{"compound": "monoclinic Y2Pt6Ge", "space_group": "#12", "system": "Pt–Y antisite pair, charge: 0", "method": "ML-r²SCAN", "formation energy of a pair of neighbouring anti-site defects [eV]": 3.19}
{"compound": "orthorhombic VPt2", "space_group": "#71", "system": "Pt–V antisite pair, charge: 0", "method": "ML-r²SCAN", "formation energy of a pair of neighbouring anti-site defects [eV]": 1.44}
{"compound": "MgSiAs2", "space_group": "I-42d", "system": "Si and Mg on each other's sites, charge: 0", "method": "ML-r²SCAN", "formation energy of a pair of neighbouring anti-site defects [eV]": 1.75}
{"compound": "cubic Sc3InC", "space_group": "#221", "system": "In–Sc antisite pair, charge: 0", "method": "ML-r²SCAN", "formation energy of a pair of neighbouring anti-site defects [eV]": 5.98}
{"compound": "orthorhombic GaZn16", "space_group": "#63", "system": "Ga–Zn antisite pair, charge: 0", "method": "ML-r²SCAN", "formation energy of a pair of neighbouring anti-site defects [eV]": -0.06}
{"compound": "orthorhombic Cr2W2O9", "space_group": "#59", "system": "W–Cr antisite pair, charge: 0", "method": "ML-r²SCAN", "formation energy of a pair of neighbouring anti-site defects [eV]": 1.33}
{"compound": "hexagonal LaPd5", "space_group": "#191", "system": "La–Pd antisite pair, charge: 0", "method": "ML-r²SCAN", "formation energy of a pair of neighbouring anti-site defects [eV]": 2.87}
{"compound": "hexagonal MnRhAs", "space_group": "#189", "system": "Mn–Rh antisite pair, charge: 0", "method": "ML-r²SCAN", "formation energy of a pair of neighbouring anti-site defects [eV]": 0.67}
{"compound": "trigonal MnGaIO6", "space_group": "#163", "system": "Mn–Ga antisite pair, charge: 0", "method": "ML-r²SCAN", "formation energy of a pair of neighbouring anti-site defects [eV]": 1.05}
{"compound": "Lu2SiO5", "space_group": "P21/c", "system": "Lu and Si on each other's sites, charge: 0", "method": "ML-r²SCAN", "formation energy of a pair of neighbouring anti-site defects [eV]": 4.75}
{"compound": "orthorhombic C5H9N2O8Tm", "space_group": "#20", "system": "C–N antisite pair, charge: 0", "method": "ML-r²SCAN", "formation energy of a pair of neighbouring anti-site defects [eV]": 2.17}
{"compound": "tetragonal CaBe5N4", "space_group": "#82", "system": "Ca–Be antisite pair, charge: 0", "method": "ML-r²SCAN", "formation energy of a pair of neighbouring anti-site defects [eV]": 3.41}
{"compound": "hexagonal Zr2In", "space_group": "#194", "system": "In–Zr antisite pair, charge: 0", "method": "ML-r²SCAN", "formation energy of a pair of neighbouring anti-site defects [eV]": 1.33}
{"compound": "tetragonal bismuth(III) phosphate", "space_group": "#141", "system": "Bi–P antisite pair, charge: 0", "method": "ML-r²SCAN", "formation energy of a pair of neighbouring anti-site defects [eV]": 5.23}
{"compound": "orthorhombic Mg2ZrO4", "space_group": "#74", "system": "Mg–Zr antisite pair, charge: 0", "method": "ML-r²SCAN", "formation energy of a pair of neighbouring anti-site defects [eV]": 0.62}
{"compound": "orthorhombic Ir3Cu5", "space_group": "#65", "system": "Cu–Ir antisite pair, charge: 0", "method": "ML-r²SCAN", "formation energy of a pair of neighbouring anti-site defects [eV]": -0.29}
{"compound": "tetragonal In3AlN4", "space_group": "#121", "system": "Al–In antisite pair, charge: 0", "method": "ML-r2SCAN+rVV10", "formation energy of a pair of neighbouring anti-site defects [eV]": 0.03}
{"compound": "orthorhombic La6AgAu2", "space_group": "#71", "system": "Ag–Au antisite pair, charge: 0", "method": "ML-r²SCAN", "formation energy of a pair of neighbouring anti-site defects [eV]": 0.11}
{"compound": "hexagonal MgMoC2", "space_group": "#194", "system": "Mg–Mo antisite pair, charge: 0", "method": "ML-r²SCAN", "formation energy of a pair of neighbouring anti-site defects [eV]": 2.53}
{"compound": "tetragonal YRu2Ge2", "space_group": "#139", "system": "Ge–Ru antisite pair, charge: 0", "method": "ML-r²SCAN", "formation energy of a pair of neighbouring anti-site defects [eV]": 3.25}
{"compound": "tetragonal AgRu", "space_group": "#123", "system": "Ag–Ru antisite pair, charge: 0", "method": "ML-r²SCAN", "formation energy of a pair of neighbouring anti-site defects [eV]": 0.33}
{"compound": "cubic Ga3AlP4", "space_group": "#215", "system": "Al–Ga antisite pair, charge: 0", "method": "ML-r²SCAN", "formation energy of a pair of neighbouring anti-site defects [eV]": -0.01}
{"compound": "hexagonal TlCa3N2", "space_group": "#194", "system": "Ca–Tl antisite pair, charge: 0", "method": "ML-r²SCAN", "formation energy of a pair of neighbouring anti-site defects [eV]": 2.07}
{"compound": "hexagonal Ga2Ni3Sn4Pt3", "space_group": "#189", "system": "Ni–Pt antisite pair, charge: 0", "method": "ML-r²SCAN", "formation energy of a pair of neighbouring anti-site defects [eV]": 0.15}